# Estimates from a network trained on simulations for possibly hypothetical materials

Calculations on PdIr3 (space group Pm-3m) with ML-GGA-PBEsol yield a shear modulus of 169 GPa.
Calculations on LaBO3 (space group R-3c) with ML-r²SCAN yield a shear modulus of 39 GPa.
With ML-r2SCAN+U, we obtain for NiTe6O13 (space group R-3) a shear modulus of 32 GPa.
Calculations on Ta3Os6PtW6 (space group I4/mmm) with ML-r2SCAN+rVV10 yield a shear modulus of 150 GPa.
Calculations on Zn2NBr (space group Ibam) with ML-r²SCAN yield a shear modulus of 25 GPa.
Calculations on FeMnAg2 (space group Cmcm) with ML-r²SCAN yield a shear modulus of 36 GPa.
With ML-r2SCAN+rVV10, we obtain for Rh2ZrS5 (space group P-1) a shear modulus of 39 GPa.
Calculations on P4Fe9Ga3 (space group Pm-3m) with ML-r²SCAN yield a shear modulus of 75 GPa.